MnCrO<sub>3</sub> [#2], at a temperature of 300 K by ML-r2SCAN+U => isotopically pure κ<sub>ph</sub> 23.3 W/m·K
NiGa/GaN(0001) stack by ML-r2SCAN with HSE06 band edges (remark: this method failed a lab check) => φ<sub>Bn</sub> 1.20 eV
Al<sub>0.0625</sub>Ga<sub>0.9375</sub>N/In<sub>0.0625</sub>Al<sub>0.9375</sub>N heterostructure grown on ZnO(0001) by ML-HSE06 + spin-orbit coupling (remark: this method failed a lab check) => valence band offset (Al<sub>0.0625</sub>Ga<sub>0.9375</sub>N relative to In<sub>0.0625</sub>Al<sub>0.9375</sub>N) 0.43 eV
R-3m SnSb2Te4(0001) on I-42d CuGaS2(110) by ML-r2SCAN+rVV10 with HSE06 band edges => valence band offset (SnSb<sub>2</sub>Te<sub>4</sub> relative to CuGaS<sub>2</sub>) 0.60 eV